Surrogate-model predictions

We ran ML-r²SCAN+rVV10 on full-Heusler Co₂FeSi (111) on top of tetragonal VNi₃ (001) and found that its separation work is 5.05 J/m².
We ran ML-r²SCAN+rVV10 on hexagonal Si₃N₄ (101̄0) on top of trigonal La₂O₂S (011̄1) and found that its separation work is 1.48 J/m².
When MgCu2-type ZrW₂ (100) on top of cubic SrO (100) is calculated with ML-r²SCAN+rVV10 (remark: this method failed a lab check: work of separation), the separation work is 1.73 J/m².
We ran ML-r²SCAN+rVV10 on rutile-type RuO₂ (101) on top of cubic SrSe (100) (remark: this method failed a lab check: work of separation) and found that its separation work is 1.06 J/m².
We ran ML-r²SCAN+rVV10 on Pmmn CuTe(001) on Pnma La2TiO5(001) (remark: this method failed a lab check: work of separation) and found that its separation work is 0.36 J/m².
We ran ML-r²SCAN+rVV10 on body-centered cubic Li (111) on top of hexagonal Sr (101̄1) and found that its separation work is 0.83 J/m².
We ran ML-r²SCAN+rVV10 on Fm-3m Pt(110) on I-42d CuGaSe2(101) (remark: this method failed a lab check: work of separation) and found that its separation work is 2.05 J/m².
We ran ML-r²SCAN+rVV10 on tetragonal MoSi₂ (101) on top of half-Heusler ZrCoBi (110) (remark: this method failed a lab check: work of separation) and found that its separation work is 2.84 J/m².
We ran ML-r²SCAN+rVV10 on orthorhombic Pd₂B (110) on top of orthorhombic WTe₂ (001) and found that its separation work is 0.96 J/m².
We ran ML-r²SCAN+rVV10 on CsCl-type YbPd (110) on top of tetragonal NbAs (001) and found that its separation work is 2.83 J/m².
When body-centered cubic Nb (110) on top of cubic Pd₃Sn (100) is calculated with ML-r²SCAN+rVV10, the separation work is 4.77 J/m².
When Fm-3m Co2MnAl(100) on Pa-3 PdAs2(100) is calculated with ML-r²SCAN+rVV10, the separation work is 2.83 J/m².
We ran ML-r²SCAN+rVV10 on cubic perovskite KTaO₃ (110) on top of cubic Cu₃TaSe₄ (110) and found that its separation work is 0.92 J/m².
We ran ML-r²SCAN+rVV10 on tetragonal VNi₃ (112) on top of hexagonal CaAgAs (101̄0) (remark: this method failed a lab check: work of separation) and found that its separation work is 2.76 J/m².
When F-43m ZnS(110) on I-42d CaGeN2(001) is calculated with ML-r²SCAN+rVV10, the separation work is 1.3 J/m².
We ran ML-r²SCAN+rVV10 on α-CaF₂ (111) on top of monoclinic TiS₃ (001) and found that its separation work is 0.31 J/m².
We ran ML-r²SCAN+rVV10 on D03 LaMg₃ (100) on top of orthorhombic K₂S₃ (010) (remark: this method failed a lab check: work of separation) and found that its separation work is 2.78 J/m².
When P4/nmm ZrSiS(001) on Pbcn MgNb2O6(110) is calculated with ML-r²SCAN+rVV10 (remark: this method failed a lab check: work of separation), the separation work is 0.5 J/m².
We ran ML-r²SCAN+rVV10 on R-3m PtCoO2(0001) on Fm-3m PbSe(111) (remark: this method failed a lab check: work of separation) and found that its separation work is 2.5 J/m².
We ran ML-r²SCAN+rVV10 on I41md NbP(001) on Pm-3m ScPt3(100) and found that its separation work is 4.83 J/m².
When cubic VN (100) on top of tetragonal CoSn₂ (101) is calculated with ML-r²SCAN+rVV10, the separation work is 0.96 J/m².
We ran ML-r²SCAN+rVV10 on tetragonal Pd₄Se (100) on top of hexagonal Zn (0001) and found that its separation work is 3.07 J/m².
When cubic ScPt (111) on top of hexagonal SrPd₅ (112̄1) is calculated with ML-r²SCAN+rVV10, the separation work is 3.07 J/m².
When tetragonal Ni₃P (110) on top of rhombohedral KPrS₂ (101̄4) is calculated with ML-r²SCAN+rVV10 (remark: this method failed a lab check: work of separation), the separation work is 0.98 J/m².